Machine-learning estimates, not calculations

compound	system	functional	remark	(+/0) defect level below the bottom of the conduction band [eV]
GaN	complex formed by a magnesium dopant on a gallium site and interstitial cobalt	estimated HSE06	shallow levels aren't counted	1.26